Surrogate-model predictions

estimated HSE06 run on cubic BN, O_N-Zr_B finished: binding energy (positive if they attract) (between neutral defects) = 2.98 eV
ML-HSE06 run on baddeleyite-type HfO₂, Si_Hf-Coᵢ (remark: shallow levels aren't counted) finished: transition level below conduction band (-1/-2) = 0.52 eV
surrogate HSE06 run on cubic BAs, Be_B-Clᵢ (remark: shallow levels aren't counted) finished: transition level above valence band (-1/-2) = 1.68 eV
surrogate HSE06 run on GaAs, Ti_Ga-V_Ga (remark: shallow levels aren't counted) finished: transition level above valence band (-2/-3) = 1.33 eV
surrogate HSE06 run on wurtzite BeO (P6₃mc), Cd_Be-Ga_Be (remark: shallow levels aren't counted) finished: transition level above valence band (-1/-3) = 8.74 eV
ML-estimated HSE06 run on 2H-MoS2 (P63/mmc), Nb on Mo's site next to Re on Mo's site finished: binding energy (positive if they attract) (Nb_Mo(-1) + Re_Mo(0) → Nb_Mo–Re_Mo(-1)) = -0.07 eV
surrogate HSE06 run on zinc-blende Si₀.₅Ge₀.₅, Zn_Si-Oᵢ, compositionally ordered alloy finished: binding energy (positive if they attract) (between neutral defects) = 0.3 eV
ML-estimated HSE06 run on Y2O3 (Ia-3), S migration by the interstitial mechanism, bixbyite, charge 0 finished: migration barrier = 1.39 eV